Surrogate-model predictions

Within ML-predicted DFT-HSE06, the complex formed by a vacant O site and Cu in an interstitial position (Va_O–Cuᵢ) in α-quartz O₂Si is found to have a complex binding energy for (Va_O-Cuᵢ)⁻ formed from Va_O⁰ + Cuᵢ⁻ (positive means attraction) of 0.89 eV.

Within estimated DFT-HSE06, Ba on Hf's site next to interstitial Na in monoclinic HfO2 [P21/c] (remark: shallow levels aren't counted) is found to have a (-/+) defect level above the top of the valence band of 1.39 eV.

The complex formed by a Ta-for-Hf substitution and F in an interstitial position (Ta_Hf–Fᵢ) in HfO₄Zr [Pc, #7] (an ordered alloy) was studied in estimated DFT-HSE06, where its complex binding energy for (Ta_Hf-Fᵢ)²⁺ formed from Ta_Hf⁺ + Fᵢ⁺ (positive means attraction) equals -0.17 eV.

Migration of the Mn interstitial in 3C-CSi [F-43m, #216] (charge state 0) was studied in ML-DFT-HSE06, where its migration barrier equals 2.49 eV.

Within estimated DFT-r2SCAN, migration of the He interstitial in AlN (charge state +2) is found to have a migration barrier of 1.9 eV.

Within estimated DFT-HSE06, the complex formed by a Be-for-Al substitution and a Nb-for-Al substitution (Be_Al–Nb_Al) in alpha-Al₂O₃ is found to have a complex binding energy for (Be_Al-Nb_Al)⁻ formed from Be_Al⁻ + Nb_Al⁰ (positive means attraction) of 0.25 eV.

Within ML-estimated DFT-HSE06, the complex formed by a Sc-for-Ga substitution and Na in an interstitial position (Sc_Ga–Naᵢ) in GaN is found to have a complex binding energy for (Sc_Ga-Naᵢ)⁺ formed from Sc_Ga⁰ + Naᵢ⁺ (positive means attraction) of 0.11 eV.

The complex formed by a Mn-for-Zr substitution and a vacant O site (Mn_Zr–Va_O) in monoclinic O₂Zr [P2₁/c, #14] was studied in estimated DFT-HSE06, where its complex binding energy for Fermi level at the conduction band minimum (positive means attraction) equals 0.36 eV.